# ML estimates for materials that may not exist (not first-principles results)

[ML-r2SCAN] Co3Mn2NbB3 (Pmma): Drude plasma energy ħΩ_p = 2.45 eV
[ML-r2SCAN] Lu6ZrTe3PtO10 (P2_1), temperature: 300: r2SCAN-BTE orientationally averaged lattice thermal conductivity at 300 K in the isotopically pure limit = 3.5 W/mK
[ML-r²SCAN with HSE06's shift] amorphous Ga11As64Te25 (at.%) (remark: a learned potential made the glass; this method failed a lab check): estimated Eg (Tauc) = 0.72 eV
[ML-HSE06] TaAgO3 (R-3): formation energy from the elements = -2.09 eV atom⁻¹
[ML-r2SCAN] (1 0 1) Ac2C2N surface (C2/m): vacuum work function = 2.17 eV
[ML-r2SCAN] Tl in the Cu matrix (T = 500 K): intergranular segregation free energy = -0.75 eV
[ML-r²SCAN+rVV10 with HSE06 band edges] Fe(110)/ML HfS2 junction (remark: this method failed a lab check): φBn = 0.35 eV
[ML-r2SCAN] Ga5Ca5Si2 (C2/m): Drude plasma energy ħΩ_p = 2.96 eV
[ML-r²SCAN+rVV10 with HSE06 band edges] R-3m GaGeTe(0001) on Fm-3m SrS(100), fit 2: valence-band edge of GaGeTe above that of SrS = 0.67 eV
[ML-r²SCAN+rVV10 with HSE06 band edges] HfGeO4(001) covered by GaP(110): valence-band edge of GaP above that of HfGeO4 = 3.54 eV
[ML-r2SCAN] Mo, dilute-limit Ca incorporation: solution energy referenced to the solute's elemental chemical potential = 2.86 eV
[ML-r2SCAN] FeWNb2 (P4/mmm): Drude plasma energy ħΩ_p = 5.07 eV
[ML-HSE06] HfCeO2N (Pna2_1): electronic contribution to the dielectric constant = 5.44
[ML-r2SCAN] amorphous Fe62Mo15B23 (at.%) (remark: a learned potential made the glass): E_form = 0.07 eV atom⁻¹
[ML-rev-vdW-DF2] SnCd5Li6Sb4 (I-4): estimated energy band gap = 0.35 eV
[ML-r2SCAN] Pr4Si3Ni3Ge9Rh (I4mm): bulk resistivity at room temperature = 35.0 μΩ·cm
[ML-r²SCAN+rVV10] amorphous W31N26H43 (at.%, ρ = 2.305 g/cm³) (remark: a learned potential made the glass): elastic modulus = 201 GPa
[ML-r²SCAN+rVV10] HoTl(111)/La2Sn2O7(100) interface (remark: this method failed a lab check): ideal work of separation (W_sep) = 3.76 J/m2
[ML-r2SCAN] Ir8Ge2P (Pc): K0 = 278 GPa
[ML-r2SCAN] a-Al2O3 with a Mo3Lu overlayer (remark: a learned potential made the glass): unrelaxed work of separation = 2.92 J/m2
[ML-r²SCAN+rVV10 with HSE06 band edges] CaF2(111) covered by PbZrO3(011): valence-band edge of PbZrO3 above that of CaF2 = 3.45 eV
[ML-r2SCAN] a-Al2O3 with a PbPt overlayer (remark: a learned potential made the glass): unrelaxed work of separation = 0.30 J/m2
[ML-r²SCAN+rVV10] (0 1 1) In9SbAs4Se4S9 surface (Pmm2): surface energy per unit area = 0.52 J/m2
[ML-r2SCAN] GaSm3O6 (Cmc2_1), T/K = 300: isotopically pure lattice thermal conductivity = 5.3 W/mK